Output of a DFT surrogate for real and hypothetical materials

| crystal | symmetry | system | functional | remark | result |
|---|---|---|---|---|---|
| As6Mg2Zn | F222, No. 22 | - | ML-r2SCAN+rVV10 | - | estimated band gap 1.1 eV |
| In0.625Al0.25Ga0.125P/GaP0.75As0.25 heterostructure, pseudomorphic on AlAs0.25P0.75(001) | - | - | ML-HSE06 + spin-orbit coupling | this method failed a lab check | hole barrier from the first layer into the second -0.1 eV |
| InGaP2(100) [zincblende (110)] grown on PbTe(110), coincidence cell 2 | - | - | ML-r2SCAN+rVV10 with HSE06 band edges | - | valence offset (film less substrate) -0.2 eV |
| MnAl4In3Bi12Os4 | R-3m | - | ML-r2SCAN+rVV10 | - | bulk modulus 69 GPa |
| Ir5Mo4Nb2 | I-4, No. 82 | - | ML-r²SCAN | - | plasma frequency 3.7 eV |
| Pd3P on GaN(0001) | - | - | ML-r²SCAN | - | interface energy 1.3 J/m² |
| interface between Zr2Pd and AlN(10-10) | - | - | ML-r²SCAN | - | interface energy 1.4 J/m² |
| spinel Co2S4Zn | - | (311) facet | an ML model of the study of adsorption in HSE06 (starting from r2SCAN's structures) | - | adsorption energy of CO by HSE06 -1.4 eV |
| Cu3SbS3 | P212121 | (110) surface, from the bulk band edges | ML-HSE | - | ionization potential 5.8 eV |
| O32SnTi15 | P-4m2, No. 115 | - | ML-r²SCAN | - | mean lattice thermal conductivity with one isotope of each element at 300 K by the Boltzmann equation in r2SCAN 4 W/(m K) |
| Fm-3m Cu(110) on Imma BaPbO3(100) | - | - | ML-r2SCAN+rVV10 with HSE06 band edges | this method failed a lab check | electron barrier -0.8 eV |
| BeTe2Zn | Pca2_1, No. 29 | native Be interstitial (Be_i) | ML-HSE | further charges may be stable | transition level above valence band (+1/0) 1.6 eV |
| CdBr2(0001) [4H polytype] grown on Sr3V2O8(01-15) | - | - | ML-r2SCAN+rVV10 with HSE06 band edges | - | valence offset (film less substrate) -0.4 eV |
| cubic NbN(100)/TlF(001) Schottky contact | - | - | ML-r2SCAN+rVV10 with HSE06 band edges | this method failed a lab check | electron barrier 0.2 eV |
| Ga0.5625In0.4375P/Ga0.9375Al0.0625P heterostructure, pseudomorphic on GaAs(001) | - | - | ML-HSE06 + spin-orbit coupling | this method failed a lab check | electron barrier from the first layer into the second -0.2 eV |
| Bi2STh3 | Imm2, No. 44 | - | ML-r²SCAN | - | estimated band gap 0.0 eV |
| Ag2CdGeSe4 | I-42m, No. 121 | Ni atom occupying a Se lattice site (Ni_Se) | ML-HSE | further charges may be stable | transition level above valence band (+1/0) 0.3 eV |
| BiCl6In2Rb | R3, No. 146 | - | ML-r2SCAN+rVV10 | - | mean electron mass 1.7 electron masses |
| melt-quenched amorphous Sb23Si5Se72 | - | - | ML-HSE | a learned potential made the glass | estimated gap without tail states 1.6 eV |
| HgIn15O24 | P1, No. 1 | - | ML-r²SCAN | - | shear modulus 58 GPa |
| Ag3CuGa6S12W2 | I-42m, No. 121 | - | ML-r²SCAN | - | estimated band gap 0.5 eV |
| amorphous Ag79Si21 oxide | - | - | ML-r2SCAN+rVV10 | a learned potential made the glass | formation energy -1.3 eV/atom |
| melt-quenched amorphous 64.3SiO2-10.5B2O3-18.7ZrO2-6.4Al2O3 (mol%) | - | - | ML-r2SCAN+rVV10 | a learned potential made the glass | formation energy -3.0 eV/atom |
| CMo3W | Pm-3m, No. 221 | - | ML-r²SCAN | - | bulk modulus 306 GPa |